Estimated by a model fitted to DFT

estimated r2SCAN+rVV10 run on I4/mmm MoSi2(101) on Im-3m Cr(100) finished: interface separation energy = 3.6 J/m2
estimated r2SCAN+rVV10 run on tetragonal Hf3Si2(110)/cubic HfRu(100) finished: interface separation energy = 5.5 J/m2